Approximate values from a learned model for known or invented materials (not calculations).

We ran ML-r2SCAN+rVV10 on PdTe2/1L-GeS and found that its rigid work of separation is 0.3 J m⁻². When Ag (100)/1L-antimonene is calculated with ML-r2SCAN+rVV10, the rigid work of separation is 0.9 J m⁻². When monolayer MoSi2N4 on Co(10-10) is calculated with ML-r2SCAN+rVV10, the rigid work of separation is 0.6 J m⁻². When PtTe/1L-BiOCl is calculated with ML-r2SCAN+rVV10, the rigid work of separation is 0.2 J m⁻². When In (101)/1L-BiOBr is calculated with ML-r2SCAN+rVV10, the rigid work of separation is 0.3 J m⁻². We ran ML-r2SCAN+rVV10 on monolayer WSSe (Se side down) on RhTe2 and found that its rigid work of separation is 0.3 J m⁻². We ran ML-r2SCAN+rVV10 on monolayer GeSe on HfN(100) and found that its rigid work of separation is 1.7 J m⁻². When Nb2CS2/1L-MoSe2 is calculated with ML-r2SCAN+rVV10, the rigid work of separation is 0.4 J m⁻². When Os (0001)/1L-GeSe is calculated with ML-r2SCAN+rVV10, the rigid work of separation is 2.5 J m⁻². When NiSi2 (111)/1L-SnSe2 is calculated with ML-r2SCAN+rVV10, the rigid work of separation is 0.9 J m⁻². When VSe2/1L-BiOI is calculated with ML-r2SCAN+rVV10, the rigid work of separation is 0.2 J m⁻². We ran ML-r2SCAN+rVV10 on TiS2/1L-MoSSe (Se side down) and found that its rigid work of separation is 0.3 J m⁻².